Crystal, Symmetry, Functional, Result
SrIn2O4, P312, "ML-HSE06, on the structure from r2SCANh", optical dielectric constant ε∞ calculated with HSE06 3.7
Al₄K₂O₇, No. 147, ML-PBEsol, high-frequency dielectric constant ε∞ 3.0